# Machine-learning estimates for possibly hypothetical materials (not first-principles results)

| Formula | Theory | Remark | Work of separation [J/m²] |
|---|---|---|---|
| film of Ni(111) on MoB2(10−14) | ML-r²SCAN+rVV10 | this method failed a lab check | 4.02 |
| Os(0001) on B-ended HfB2(0001) (aluminium diboride structure) | ML-r²SCAN+rVV10 | this method failed a lab check | 5.27 |